According to ML-r2SCAN meta-GGA, Au1 O2 Y1 (R-3m) has a specific heat c_v at 298 K of 0.26 J/g·K.
According to ML-r²SCAN+rVV10, InSiPS (P63mc) has a specific heat c_v at 298 K of 0.42 J/g·K.
At the ML-r2SCAN meta-GGA level, Ba3 In2 O9 W1 (P-3m1) shows a specific heat c_v at 298 K of 0.32 J/g·K.
According to ML-r2SCAN meta-GGA, Ca1 I1 O2 Sb1 (Cmcm) has a specific heat c_v at 298 K of 0.33 J/g·K.
According to ML-r2SCAN meta-GGA, Ca1 P4 Si2 Zn1 (I-4) has a specific heat c_v at 298 K of 0.60 J/g·K.
At the ML-r2SCAN meta-GGA level, Fe7 Ga8 La1 Ni3 (P2/c) shows a specific heat c_v at 298 K of 0.35 J/g·K.
According to ML-r2SCAN meta-GGA, Ag1 Al6 Fe1 Na6 Se17 Y4 (F-43m) has a specific heat c_v at 298 K of 0.38 J/g·K.
According to ML-r2SCAN meta-GGA, Sr2CaBiO6 (R-3) has a specific heat c_v at 298 K of 0.41 J/g·K.
According to ML-r2SCAN meta-GGA, As2 Ni2 Sc1 (P4/nmm) has a specific heat c_v at 298 K of 0.37 J/g·K.
At the ML-r2SCAN meta-GGA level, half-Heusler TiPdSb shows a specific heat c_v at 298 K of 0.26 J/g·K.
At the ML-r²SCAN+U level, Ag1 F6 Fe1 Ga1 (P312) shows a specific heat c_v at 298 K of 0.56 J/g·K.
According to ML-r²SCAN+rVV10, GaSbSe4 (C2/m) has a specific heat c_v at 298 K of 0.28 J/g·K.
At the ML-r²SCAN+U level, Ba2 Nb1 O6 P1 (I4/mmm) shows a specific heat c_v at 298 K of 0.40 J/g·K.
At the ML-r²SCAN+rVV10 level, Cs3 Ga1 Se3 (P2_1/c) shows a specific heat c_v at 298 K of 0.24 J/g·K.
At the ML-r2SCAN meta-GGA level, Pd4Te (P-421c) shows a specific heat c_v at 298 K of 0.22 J/g·K.
According to ML-r²SCAN+rVV10, As1 Li1 Se1 Si1 (Pca2_1) has a specific heat c_v at 298 K of 0.47 J/g·K.
At the ML-r2SCAN meta-GGA level, Ba2 Ca3 O11 Sn1 Ti1 Zn2 (C2/c) shows a specific heat c_v at 298 K of 0.48 J/g·K.
According to ML-r2SCAN meta-GGA, Co15 Pt13 Rh3 (P-31m) has a specific heat c_v at 298 K of 0.20 J/g·K.
According to ML-r2SCAN meta-GGA, BaLi2Al4Au (Fm-3m) has a specific heat c_v at 298 K of 0.40 J/g·K.
According to ML-r2SCAN meta-GGA, Cr8 Cu3 O16 Sn1 (R3m) has a specific heat c_v at 298 K of 0.53 J/g·K.
At the ML-r2SCAN meta-GGA level, CaY2GeO6 (R3) shows a specific heat c_v at 298 K of 0.50 J/g·K.
At the ML-r²SCAN+rVV10 level, Cr1 N6 Pd2 (P-1) shows a specific heat c_v at 298 K of 0.46 J/g·K.
At the ML-r2SCAN meta-GGA level, Na4Al3Ge3O12I (P-43n) shows a specific heat c_v at 298 K of 0.59 J/g·K.
According to ML-r2SCAN meta-GGA, In1 La3 Si1 (Pm-3m) has a specific heat c_v at 298 K of 0.22 J/g·K.
According to ML-r2SCAN meta-GGA, Ag1 Si3 Y1 (I4mm) has a specific heat c_v at 298 K of 0.40 J/g·K.
According to ML-r2SCAN meta-GGA, Bi2 C3 Ti6 (C2/m) has a specific heat c_v at 298 K of 0.30 J/g·K.
According to ML-r2SCAN meta-GGA, Ga1 In1 O6 Zn3 (R3m) has a specific heat c_v at 298 K of 0.45 J/g·K.
According to ML-r2SCAN meta-GGA, Ca1 O13 S4 (P-1) has a specific heat c_v at 298 K of 0.75 J/g·K.
According to ML-r2SCAN meta-GGA, B4 Ba1 Se7 (Pmn2_1) has a specific heat c_v at 298 K of 0.33 J/g·K.
According to ML-r2SCAN meta-GGA, As12 Ru4 Y1 (Im-3) has a specific heat c_v at 298 K of 0.28 J/g·K.
According to ML-r²SCAN+U, Mn1 O2 Sn1 (I-42d) has a specific heat c_v at 298 K of 0.41 J/g·K.
At the ML-r²SCAN+U level, Mg3B7O13Br (R3c) shows a specific heat c_v at 298 K of 0.72 J/g·K.